Surrogate-model predictions

{"formula": "monoclinic HfO2", "case": "Te_O-Na_i pair", "xc": "ML-HSE06", "remark": "shallow levels aren't counted", "transition level above valence band (+5/+3) [eV]": 1.11}
{"formula": "SiC", "case": "Fe_Si–V_Si complex in charge state -2, 3C", "xc": "ML-predicted HSE06", "activation energy for migration [eV]": 4.18}